Rough figures, taken from calculations and perturbed at random

We ran approximate HSE06 on a C interstitial beside Zn in place of one Si atom in diamond cubic Si (remark: Zn_Si–C_i(0) can rearrange into a lower defect; Zn_Si–C_i(0) has rearranged away from the named sites; the host may rearrange around Zn_Si–C_i(0); Zn_Si–C_i can rearrange into a lower defect) and found that its energy of the 0/-1 transition above the valence band top is 0.68 eV.
When substitutional Y on the Zr site adjacent to Sc at a site normally held by Hf in HfZrO4 (space group Pc) (an ordered alloy) is calculated with approximate HSE06, the ε(0/-2) referenced to the valence band edge is 1.08 eV.
We ran approximate HSE06 on Ge on Zr's site next to Nb on Zr's site in monoclinic ZrO2 (space group P21/c) and found that its reaction energy gain for Ge_Zr(+1) + Nb_Zr(+1) → Ge_Zr–Nb_Zr(+2) is -0.58 eV.
When substitutional Li on the Ga sublattice next to a Zn_Ga substitution in monoclinic Ga2O3 is calculated with approximate HSE06, the fixed-charge binding energy (q = -3) is -0.92 eV.
We ran approximate HSE06 on the C_N-V_N pair in β-Si3N4 (space group P63/m) and found that its pair binding energy at total charge -3 is -0.62 eV.
We ran approximate HSE06 on Sr on Hf's site next to a vacancy of O in monoclinic HfO2 and found that its energy of the 0/-1 transition above the valence band top is 3.96 eV.
When S on the O sublattice next to Sn on the Si sublattice in α-quartz SiO2 is calculated with approximate HSE06, the fixed-charge binding energy (q = +1) is 0.34 eV.
When the Ar interstitial [0] in In2O3 (space group Ia-3) (bixbyite) is calculated with approximate r2SCAN, the migration barrier (in all three dimensions) is 2.4 eV.
We ran approximate HSE06 on titanium replacing an aluminum atom next to interstitial hydrogen in w-AlN and found that its transition level above valence band (-1/-2) is 5.32 eV.
When O occupying one N site in the first coordination shell of a vacancy left by a missing Ga atom in wurtzite GaN is calculated with approximate HSE06, the fixed-charge binding energy (q = +1) is 1.39 eV.
We ran approximate HSE06 on a complex of a V_Si vacancy and a vacant Si site in 4H-SiC (space group P63mc) (remark: v_Si–v_Si(-2) can rearrange into a lower defect; v_Si can rearrange into a lower defect) and found that its binding energy (attraction positive) for v_Si(-1) + v_Si(-1) → v_Si–v_Si(-2) is -0.47 eV.
When Ca on the La sublattice as a nearest neighbour of Si occupying one Al site in rhombohedral LaAlO3 is calculated with approximate HSE06, the transition level above valence band (+1/0) is -0.56 eV.
We ran approximate HSE06 on the Cl_O-V_O pair [+1] in Al2O3 (corundum) (remark: At the highest saddle the closed shell isn't the lowest electronic state) and found that its migration barrier (within the (0 0 1) plane) is 5.27 eV.